Calculated results with some random noise added

monoclinic hafnium oxide (space group P2_1/c), Mg replacing Hf adjacent to Si replacing Hf by approximate HSE (remark: the host may rearrange around Mg_Hf–Si_Hf(+1); a lower state of Mg_Hf–Si_Hf(+1) may be missing) => binding energy E_b ((Mg(Hf)–Si(Hf))⁺ from Mg(Hf)⁰ + Si(Hf)⁺, positive means attraction) 1.47 eV